Predictions of a model fitted to DFT for real and hypothetical materials (not first-principles results).

Formula  Space group  Functional  Result
monoclinic LaMoO4F (lanthanum fluoride molybdate)  #14  ML-DFT-r2SCAN  electronic part of the relative permittivity (εel) 3.43
hexagonal BaSrZrRuO6  #194  ML-DFT-r2SCAN  electronic part of the relative permittivity (εel) 6.72
tetragonal Na2BeSiSe4  #82  ML-DFT-r2SCAN  r2SCAN high-frequency relative permittivity 4.80
tetragonal LaScZn6N14  #88  ML-DFT-HSE06  electronic part of the relative permittivity (εel) 5.20